Formula & Functional & Remark & Electron barrier from the first layer into the second [eV] \\
\hline
SrTiO3/PbZr0.25Ti0.75O3 on SrTiO3(001) & an ML model of a dielectric-dependent hybrid+SOC & this method failed a lab check & -0.2 \\
Sr$_{0.5}$Pb$_{0.5}$Hf$_{0.25}$Ti$_{0.75}$O$_{3}$/KNbO$_{3}$ heterojunction (substrate: GdScO$_{3}$(001)) & an ML model of a dielectric-dependent hybrid+SOC & this method failed a lab check & -0.7 \\
β-(Al$_{x}$Ga$_{1-x}$)$_{2}$O$_{3}$ (x = 0.625)/β-Ga$_{2}$O$_{3}$ heterojunction (substrate: β-Ga$_{2}$O$_{3}$(001)) & an ML model of a dielectric-dependent hybrid+SOC & this method failed a lab check & -1.1 \\
PbZr$_{x}$Ti$_{1-x}$O$_{3}$ (x = 0.5)/KNbO$_{3}$ heterojunction (substrate: SrHfO$_{3}$(001)) & an ML model of a dielectric-dependent hybrid+SOC & this method failed a lab check & -1.0 \\
Ba$_{0.5}$Ca$_{0.5}$Zr$_{0.75}$Hf$_{0.25}$O$_{3}$/SrSnO$_{3}$ heterojunction (substrate: SrTiO$_{3}$(001)) & an ML model of a dielectric-dependent hybrid+SOC & this method failed a lab check & -1.3 \\
K$_{x}$Na$_{1-x}$TaO$_{3}$ (x = 0.5)/La$_{x}$Y$_{1-x}$ScO$_{3}$ (x = 0.5) heterojunction (substrate: KNbO$_{3}$(001)) & an ML model of a dielectric-dependent hybrid+SOC & this method failed a lab check & 2.6 \\
PbSnO3/NaTaO3 on BaSnO3(001) & an ML model of a dielectric-dependent hybrid+SOC & this method failed a lab check & 0.3 \\
SrZr$_{x}$Sn$_{1-x}$O$_{3}$ (x = 0.25)/SrSnO$_{3}$ heterojunction (substrate: PrScO$_{3}$(001)) & an ML model of a dielectric-dependent hybrid+SOC & this method failed a lab check & -1.1 \\
BaHf$_{x}$Ti$_{1-x}$O$_{3}$ (x = 0.5)/PbHfO$_{3}$ heterojunction (substrate: SrHfO$_{3}$(001)) & an ML model of a dielectric-dependent hybrid+SOC & this method failed a lab check & 0.1 \\
BaZrO$_{3}$/SrZr$_{x}$Hf$_{1-x}$O$_{3}$ (x = 0.75) heterojunction (substrate: Ca$_{0.5}$Pb$_{0.5}$HfO$_{3}$(001)) & an ML model of a dielectric-dependent hybrid+SOC & this method failed a lab check & 0.7 \\
SrZrO$_{3}$/KTaO$_{3}$ heterojunction (substrate: PrScO$_{3}$(001)) & an ML model of a dielectric-dependent hybrid+SOC & this method failed a lab check & -1.8 \\
YScO$_{3}$/YInO$_{3}$ heterojunction (substrate: KTaO$_{3}$(001)) & an ML model of a dielectric-dependent hybrid+SOC & this method failed a lab check & -1.6 \\